Q: What does ML-r²SCAN+rVV10 shifted to the HSE06 gap give for Sr₈Sb₄SeS (space group I4̄, tetragonal)?
A: The index of refraction at 589 nm is 3.54.